Compound	Symmetry	Functional	Reflectance (633 nm) [%]
Cu2Ni3Sc4	#12	ML-r2SCAN	50.2
GaIrNbPt	#119	ML-r2SCAN	52.3